ML-r²SCAN, quasi-harmonic to first order predicts that cubic TaC (tantalum carbide) in Fm$\bar{3}$m, cubic has a r²SCAN orientation-averaged coefficient of linear thermal expansion at 300 K of 6.0 10⁻⁶/K.

ML-r²SCAN, quasi-harmonic to first order predicts that Sn4P6Se8SN4 in R3 has a r²SCAN orientation-averaged coefficient of linear thermal expansion at 300 K of 15.2 10⁻⁶/K.

ML-r²SCAN, quasi-harmonic to first order gives orthorhombic MnO$_2$Sr in Pbcm, orthorhombic a r²SCAN orientation-averaged coefficient of linear thermal expansion at 300 K of 11.9 10⁻⁶/K.

ML-r²SCAN+rVV10 gives monoclinic ordered BeSiSb$_{0.5}$P$_{1.5}$ in C2, monoclinic an average linear thermal expansivity at T = 300 K of 4.8 10⁻⁶/K.

ML-r²SCAN, quasi-harmonic to first order gives Zr5ZnIn3 in P63/mcm a r²SCAN orientation-averaged coefficient of linear thermal expansion at 300 K of 9.3 10⁻⁶/K.

ML-r²SCAN, quasi-harmonic to first order gives orthorhombic ordered MgSb$_{0.5}$P$_{0.5}$Ir$_2$ in Cmcm, orthorhombic a r²SCAN orientation-averaged coefficient of linear thermal expansion at 300 K of 10.0 10⁻⁶/K.

ML-r²SCAN, quasi-harmonic to first order gives cubic Al$_5$Mn$_7$Pd$_4$ in P$\bar{4}$3m, cubic a r²SCAN orientation-averaged coefficient of linear thermal expansion at 300 K of 15.1 10⁻⁶/K.

ML-r²SCAN, quasi-harmonic to first order predicts that Sc20Ni2Pd3Pt10 in P-6m2 has a r²SCAN orientation-averaged coefficient of linear thermal expansion at 300 K of 10.8 10⁻⁶/K.

ML-r²SCAN, quasi-harmonic to first order gives rhombohedral CuIr$_2$Y$_4$ in R$\bar{3}$m, rhombohedral a r²SCAN orientation-averaged coefficient of linear thermal expansion at 300 K of 10.2 10⁻⁶/K.

ML-r²SCAN, quasi-harmonic to first order gives cubic CGaLa$_3$ in Pm$\bar{3}$m, cubic a r²SCAN orientation-averaged coefficient of linear thermal expansion at 300 K of 8.8 10⁻⁶/K.

ML-r²SCAN+rVV10, quasi-harmonic to first order gives hexagonal Ga$_3$Sn$_3$Zr$_{10}$ in P$\bar{6}$2m, hexagonal a r²SCAN orientation-averaged coefficient of linear thermal expansion at 300 K of 7.9 10⁻⁶/K.

ML-r²SCAN, quasi-harmonic to first order gives ErYSeO6 in P212121, no. 19 a r²SCAN orientation-averaged coefficient of linear thermal expansion at 300 K of 6.9 10⁻⁶/K.

ML-r²SCAN predicts that tetragonal O$_4$ThZr in P$\bar{4}$m2, tetragonal has an average linear thermal expansivity at T = 300 K of 10.0 10⁻⁶/K.

ML-r²SCAN, quasi-harmonic to first order gives orthorhombic CsSnTl$_3$ in Cmcm, orthorhombic a r²SCAN orientation-averaged coefficient of linear thermal expansion at 300 K of 27.5 10⁻⁶/K.

ML-r²SCAN, quasi-harmonic to first order gives Cs2Ba2Re2H3F13 in C222 a r²SCAN orientation-averaged coefficient of linear thermal expansion at 300 K of 24.3 10⁻⁶/K.

ML-r²SCAN+rVV10, quasi-harmonic to first order predicts that Ba2CdSeS2 in Cmc21 has a r²SCAN orientation-averaged coefficient of linear thermal expansion at 300 K of 12.2 10⁻⁶/K.